Properties predicted by machine learning for known or invented materials (not first-principles results):

We ran ML-DFT-r2SCAN on CoPd3Zn4 [#123] and found that its bulk modulus K is 155 GPa. We ran ML-DFT-r2SCAN on Ag2Mg3Au9 [#21] and found that its bulk modulus K is 118 GPa.